Surrogate-model predictions

Within ML-estimated HSE, the Na-N pair (Na(Hf)–N(i)) in baddeleyite-type hafnium oxide (remark: shallow levels aren't counted) is found to have a (+2/+3) defect level below the bottom of the conduction band of 5.45 eV.
Within ML-predicted HSE, the W-Na pair (W(Al)–Na(i)) in α-alumina is found to have a pair binding energy for EF at the VBM (> 0 is attractive) of -1.1 eV.
Within estimated HSE, Al on Si's site next to Te on C's site in 3C-SiC [F-43m] is found to have a pair binding energy for neutral defects (> 0 is attractive) of 3.3 eV.
The Ge-Y pair (Ge(Ga)–Y(Ga)) in zinc-blende gallium arsenide [No. 216] was studied in surrogate HSE, where its pair binding energy for Ge(Ga)⁺¹ + Y(Ga)⁰ → (Ge(Ga)–Y(Ga))⁺¹ (> 0 is attractive) equals 0.03 eV.
The Li-Cl pair (Li(Si)–Cl(i)) in zircon (ZrSiO4) was studied in ML-estimated HSE (remark: shallow levels aren't counted), where its (−1/0) defect level above the top of the valence band equals 1.98 eV.
Within surrogate HSE, the Mg-Na pair (Mg(Al)–Na(Al)) in w-aluminum nitride is found to have a pair binding energy for neutral defects (> 0 is attractive) of 0.63 eV.
The B-vacancy pair (B(W)–Va(S)) in 2H-tungsten disulfide was studied in ML-estimated HSE, where its pair binding energy for EF at the VBM (> 0 is attractive) equals 1.24 eV.
The Be-Cu pair (Be(Zn)–Cu(Zn)) in wurtzite zinc oxide was studied in ML-HSE (remark: shallow levels aren't counted), where its (0/+1) defect level above the top of the valence band equals 0.2 eV.
Within ML-predicted HSE, the P-Ta pair (P(Zn)–Ta(Zn)) in zinc-blende ZnTe is found to have a pair binding energy for EF at midgap (> 0 is attractive) of 0.46 eV.
Within surrogate HSE, the C-Ti pair (C(B)–Ti(B)) in h-boron nitride (remark: shallow levels aren't counted) is found to have a (+1/+2) defect level above the top of the valence band of 1.69 eV.
The C-Cd pair (C(O)–Cd(Ga)) in monoclinic gallium oxide was studied in ML-estimated HSE, where its pair binding energy for C(O)⁺² + Cd(Ga)⁻¹ → (C(O)–Cd(Ga))⁺¹ (> 0 is attractive) equals 1.03 eV.
Within ML-predicted HSE, Sc on Mg's site next to Zn on Mg's site in MgO [Fm-3m] is found to have a pair binding energy for Sc(Mg)⁰ + Zn(Mg)⁰ → (Sc(Mg)–Zn(Mg))⁰ (> 0 is attractive) of 0.47 eV.
Hf on Ga's site next to Mg on Ga's site in wurtzite GaN [P63mc] was studied in ML-estimated HSE, where its pair binding energy for Hf(Ga)⁺¹ + Mg(Ga)⁻¹ → (Hf(Ga)–Mg(Ga))⁰ (> 0 is attractive) equals 0.54 eV.
Within surrogate r²SCAN, Al migration by the interstitial mechanism in SiO2 [P3221] (α-quartz, charge 0) is found to have a migration barrier of 1.11 eV.
Within estimated HSE, vacancy-mediated Se diffusion on the O sublattice in Y2O3 (yttrium oxide) [No. 206] (bixbyite, doubly positive) is found to have a migration barrier of 2.08 eV.
C on La's site next to Ca on La's site in hexagonal La2O3 [P-3m1] was studied in ML-predicted HSE (remark: shallow levels aren't counted), where its (−4/0) defect level above the top of the valence band equals 4.15 eV.
P on O's site next to interstitial N in monoclinic ZrO2 [P21/c] was studied in ML-estimated HSE (remark: shallow levels aren't counted), where its (+3/+4) defect level above the top of the valence band equals 2.36 eV.
W migration by the interstitial mechanism in TiO2 [P42/mnm] (rutile, charge +3) was studied in ML-HSE, where its migration barrier equals 1.83 eV.
The P-Zr pair (P(O)–Zr(Sc)) in cubic scandium oxide [No. 206] was studied in surrogate HSE (remark: shallow levels aren't counted), where its (+2/+4) defect level above the top of the valence band equals 2.08 eV.
Sb interstitial migration in MoS2 (molybdenum disulfide) [No. 194] (bulk 2H, singly negative) was studied in ML-estimated r²SCAN, where its migration barrier equals 0.95 eV.
Within ML-HSE, the Na-P pair (Na(Si)–P(N)) in sinoite (disilicon dinitride oxide) (remark: shallow levels aren't counted) is found to have a (+1/+2) defect level above the top of the valence band of 1.23 eV.
Bi on Si's site next to Cu on Si's site in diamond cubic Si [Fd-3m] was studied in ML-HSE, where its pair binding energy for neutral defects (> 0 is attractive) equals 1.49 eV.
Within estimated HSE, the Hf-Mo pair (Hf(Ge)–Mo(Ge)) in α-quartz germanium dioxide (remark: shallow levels aren't counted) is found to have a (+1/+2) defect level above the top of the valence band of 2.62 eV.
Interstitial H next to interstitial Li in zinc-blende GaP [F-43m] was studied in estimated HSE, where its pair binding energy for H(i)⁻¹ + Li(i)⁺¹ → (H(i)–Li(i))⁰ (> 0 is attractive) equals 0.93 eV.
Within ML-r²SCAN, vacancy-mediated C diffusion on the Ni sublattice in NiSi2 (nickel disilicide) [No. 225] (fluorite-type) is found to have a migration barrier of 2.84 eV.
Within ML-estimated HSE, In on Hf's site next to W on Hf's site in HfSiO4 [I41/amd] is found to have a pair binding energy for In(Hf)⁻¹ + W(Hf)⁻² → (In(Hf)–W(Hf))⁻³ (> 0 is attractive) of -0.51 eV.
Within ML-HSE, the Be-Se pair (Be(i)–Se(i)) in 2H-tungsten diselenide [No. 194] is found to have a pair binding energy for Be(i)⁺² + Se(i)⁰ → (Be(i)–Se(i))⁺² (> 0 is attractive) of 0.27 eV.
Hf interstitial migration in C (carbon) [No. 227] (diamond-cubic, net charge +4) was studied in ML-HSE, where its migration barrier equals 2.71 eV.
Within estimated HSE, the Ti-Li pair (Ti(In)–Li(i)) in InGaZnO4 (IGZO) [No. 10] (compositionally ordered alloy) is found to have a pair binding energy for neutral defects (> 0 is attractive) of -0.25 eV.
Vacancy-mediated Y diffusion on the Cu sublattice in Cu (copper) [No. 225] (fcc) was studied in ML-estimated r²SCAN, where its migration barrier equals 0.95 eV.